Formula; Space group; Case; Functional; Remark; Result
two-layer AlSiSe3; -; -; ML-r2SCAN+rVV10; this method failed a lab check; work of separation W_sep 0.246 J/m^2
Y3Nb/amorphous HfO2 stack, interfacial oxygen 2 nm⁻²; -; -; ML-r²SCAN; a learned potential made the glass; unrelaxed work of adhesion 3.90 J/m^2
Na2SnF6; P42/mnm; (110) surface, from the bulk band edges; ML-r²SCAN; -; VBM depth below vacuum 10.17 eV
Cu2SnTe3(010) [Imm2]/AlP(110) [F-43m] interface; -; -; ML-r2SCAN+rVV10 with HSE06 band edges; this method failed a lab check; n-type SBH 0.87 eV
Ag2Se2Sr; C2/c, #15; -; ML-r2SCAN+rVV10; -; shear modulus G 15.5 GPa
FePt5; Cmmm, #65; -; ML-PBEsol; -; resistivity ρ at 300 K 11.9 μΩ·cm
KMo4O14Rb3; Cmce, #64; -; ML-r²SCAN; -; high-frequency dielectric constant ε_∞ (r2SCAN) 2.82
As2O9Pt2; Pmmn, #59; temperature: 300; ML-r²SCAN; -; isotropic average of the lattice thermal conductivity tensor at room temperature without isotopic disorder (phonon Boltzmann equation, r2SCAN meta-GGA) 15.3 W/m·K
a-(HfO2)0.725(Nb2O5)0.099(SiO2)0.176; -; -; ML-r2SCAN with HSE06's shift; "a learned potential made the glass; this method failed a lab check"; predicted E_g (Tauc) 4.48 eV
Mn12Si17; I-43m, #217; (1 0 0) surface; ML-r²SCAN; -; adsorption energy E_ads of O at the r2SCAN level -1.02 eV
CaNpO6Sc; P-31c, #163; -; ML-r²SCAN; -; clamped-ion dielectric permittivity ε(∞) 4.51
AgMgNdTe3; P2_1/m, #11; -; ML-r2SCAN+rVV10; without LO-TO splitting; top zone-centre optical mode 215 cm-1
La0.5Bi0.5AlO3/AgTaO3 heterojunction on a (001) LaAlO3 substrate; -; -; an ML model of a dielectric-dependent hybrid + spin-orbit coupling; this method failed a lab check; valence band offset E_v(La0.5Bi0.5AlO3) − E_v(AgTaO3) -0.50 eV
amorphous Al44La29Si22Ti5 oxide; -; -; ML-r²SCAN; a learned potential made the glass; predicted electronic gap counting tail states 3.75 eV
Na2Zr2Te5; C2/c; -; ML-r²SCAN; -; predicted E_gap 0.71 eV
Sn3Bi2N3O3; P21/m; -; ML-HSE06; -; predicted E_gap 0.05 eV
ReFeNiCo; I-4m2; -; ML-r²SCAN; -; shear modulus G 104 GPa
La2S2Se; P-3m1, #164; -; ML-r²SCAN; -; isotropic average of the lattice thermal conductivity tensor at room temperature without isotopic disorder (phonon Boltzmann equation, r2SCAN meta-GGA) 3.4 W/m·K
GaRh3Sb4; R-3m, #166; neutral point defect V_Rh, μ_Rh at the Rh-rich limit; ML-r²SCAN; -; formation enthalpy 1.29 eV
InGaAs (In fraction 0.25)/InAlP (In fraction 0.5) heterojunction on a (001) GaAs substrate; -; -; ML-HSE06 + spin-orbit coupling; this method failed a lab check; conduction band offset E_c(In0.5Al0.5P) − E_c(In0.25Ga0.75As) 0.38 eV
crystalline Hf3Nb/amorphous Al2O3 stack; -; -; ML-r²SCAN; "a learned potential made the glass; this method failed a lab check"; effective work function (EWF) 3.65 eV
CaO6Ta2; P4_2/mnm, #136; point defect Ta_Ca, in the growth limit that most favours this defect; ML-r2SCAN with HSE06 band edges; further charges may be stable; defect formation enthalpy with the Fermi energy at midgap -2.72 eV
Co3CuEr4Ir3Rh; Cmmm, #65; (0 4 1) surface; an ML model of the study of adsorption in HSE06+D4 (starting from r2SCAN's structures); -; energy change on chlorine adsorption using the HSE06 hybrid functional with Grimme's D4 dispersion -2.66 eV
BaGa2O4; P6_322, #182; (10-11) surface, from the bulk band edges; ML-r²SCAN; -; VBM depth below vacuum 6.34 eV